# Estimates from a network trained on simulations for real and hypothetical materials (not first-principles results)

the Zn6Hf5Sc(013) surface (Immm, orthorhombic) was studied in ML-r2SCAN meta-GGA, where its ΔE_ads(H2O) at the r²SCAN level equals -1.11 eV.
Within ML-r2SCAN with HSE06 band edges, interstitial Nb in WGa2Nb2Ca4N10 (P-1, triclinic) (remark: further charges may be stable) is found to have an acceptor ionization energy (1−/0) of 2.49 eV.
Within ML-r2SCAN+rVV10, PtSe2(0001) [P-3m1] on a CaSnO3(0001) [R-3] substrate (remark: this method failed a lab check) is found to have an ideal work of separation of 0.37 J/m².
Within ML-r2SCAN+rVV10 with HSE06 band edges, KCl(110) [Fm-3m] deposited on NdCuS2(001) [P2_1/c] (remark: 4f levels left out) is found to have a valence band offset ΔEv (positive if lower in NdCuS2) of -3.03 eV.
Pr substituting for Sr in SrBa4O5 (I4/m, tetragonal) was studied in ML-r2SCAN with HSE06 band edges (remark: further charges may be stable; 4f levels left out), where its transition level ε(0/1+) measured from the VBM equals 3.48 eV.
Hf on GaN(000-1) was studied in ML-r2SCAN with HSE06 band edges (remark: this method failed a lab check), where its Schottky barrier to the conduction band equals 0.33 eV.
Within ML-r2SCAN meta-GGA, AuZn on InAlAs2(001) is found to have a specific interface energy γi of 0.60 J/m².
Within ML-r2SCAN and HSE06, Ac2CuSi4O12 (P63) is found to have a clamped-ion dielectric permittivity ε(∞) of 2.85.
the SnCdAg2Te2Se2(110) surface (C2, monoclinic) (from the bulk band edges) was studied in ML-HSE06 hybrid DFT, where its ionization potential equals 5.68 eV.
Within ML-r2SCAN meta-GGA, LiPd2Be15 (P3m1) is found to have a predicted Eg of 0.00 eV.
Hf substituting for H in caesium dihydrogen phosphate (P2_1, monoclinic) was studied in ML-HSE06 hybrid DFT (remark: further charges may be stable), where its transition level ε(0/1+) measured from the VBM equals 5.50 eV.
Within ML-r2SCAN meta-GGA, Nb in Ni at 400 K is found to have a free energy of solute segregation to grain boundaries of -0.62 eV.